A fitted model's guesses for real and hypothetical materials (not simulated directly).

ML-r²SCAN+rVV10 with HSE06 band edges gives a F atom occupying a Se lattice site in orthorhombic Ge4Se9 (space group Pca2_1, no. 29) (remark: further charges may be stable) a transition level ε(+/0) measured from the VBM of 1.04 eV. ML-r²SCAN+U predicts that monoclinic In2ZnMn9B8O28 (space group C2, no. 5) has a mh of 4.8 mₑ. ML-r2SCAN meta-GGA predicts that tetragonal MgCdSi2As4 (space group I-4, no. 82) has a low-frequency dielectric constant of 12.1. ML-DD-r²SCANH with spin-orbit coupling predicts that rhombohedral Cd3YAsSe3 (space group R3m, no. 160) has an estimated band gap of 1.72 eV.